Output of a DFT surrogate for materials that may not exist:

orthorhombic Ca2Ge by ML-DFT-r2SCAN → bulk modulus 38 GPa
Ca2HfMoO6 [P2_1/c] by ML-r2SCAN+U → bulk modulus 177 GPa
LaZnGa [P6_3/mmc] by ML-DFT-r2SCAN → shear modulus 45 GPa
KBaNiIrO6 [C2/m] by ML-DFT-HSE06 → static dielectric constant 17
Sr2Nb2O7 [P-1] by ML-DFT-HSE06 → predicted band gap 5.7 eV
WSi3 [P63/mmc], (10-11) surface by ML-DFT-r2SCAN → surface energy 1.5 J/m2
NiIrSi2 [Pmn2_1] by ML-r2SCAN+rVV10 → predicted band gap 0.0 eV
amorphous Si25.4Y4.1Ti2.7La2.1O65.6 by an ML model of a learned potential → density 2.8 g/cm³